Every entry in this file is a machine-learned estimate of what the listed functional would return, not a calculated or measured result. Some random noise has been added.

Entry for an interstitial N atom located at the Si(110)/Mo3Ge boundary (remark: an idealized interface): ML-r2SCAN segregation energy (energy change on moving the dopant from inside the semiconductor to its most stable interface site) = about -1.72 eV.
Q: What is the ML-r2SCAN segregation energy (minimum dopant energy over interface sites minus its energy within the semiconductor) for substitutional Sb at the interface that Si(110) forms with ZrH (remark: an idealized interface)? A: -1.2 eV.
Next is substitutional Zn located at the Si(110)/ZrSi (FeB type) boundary (remark: an idealized interface), where ML-r2SCAN puts the interfacial segregation energy (energy at the preferred interface site, taking the semiconductor interior as zero) at -1.89 eV.
When the Pd interstitial at the junction of Sr5Ge3 and Si(110) (remark: an idealized interface) is treated with ML-r2SCAN, the segregation energy (best interface site versus semiconductor bulk, negative values favour pile-up) is about -1.5 eV.
According to ML-r2SCAN, the bulk-to-interface segregation energy for a single Mo interstitial sitting between the amorphous Hf0.7Ga0.3O1.85 film and the SiGe3(001) surface (remark: an idealized interface; a learned potential made the glass) equals -0.4 eV.
The ML-r2SCAN number for the minimum segregation energy (interface minus semiconductor interior, at the most favourable site) of Ge at a site normally held by Si where HfN meets Si(110) (remark: an idealized interface) is -0.4 eV.
System: B at a site normally held by Si placed at the HfNi2Si2-on-Si(001) interface (remark: an idealized interface); functional: ML-r2SCAN; segregation energy: about -0.71 eV.
At the ML-r2SCAN level, the interface segregation energy (referenced to the dopant inside the semiconductor, negative if the best interface site attracts it) for a substitutional Be atom where TiGe2 meets Ge(111) (remark: an idealized interface) is -0.2 eV.
The ML-r2SCAN result for the interface segregation energy (referenced to the dopant inside the semiconductor, negative if the best interface site attracts it) of one Te atom in place of a host Si atom at the interface between Mo and Si(001) (remark: an idealized interface) is -0.8 eV.
The ML-r2SCAN data give the segregation energy per atom (most stable interface position minus a position inside the semiconductor) for the GdSi/SiGe(001) interface with the W interstitial (remark: an idealized interface) as -3.56 eV.
As for substitutional Ge at the interface between ScPt3 and Si(001) (remark: an idealized interface), the dopant segregation energy (positive if the dopant prefers the semiconductor interior to every interface site) with ML-r2SCAN comes out at -0.01 eV.
The entry for the B-on-Ge substitution at the junction of Y3Si5 (AlB2 type with ordered vacancies) and Ge(001) (remark: an idealized interface) records the ML-r2SCAN segregation energy (negative when the best interface site is more stable than a site inside the semiconductor) as about -0.80 eV.
In the ML-r2SCAN description of P occupying one Si site at an interface site in the Zr (hcp)/Si(111) stack (remark: an idealized interface), the interface segregation energy (referenced to the dopant inside the semiconductor, negative if the best interface site attracts it) is -1.2 eV.
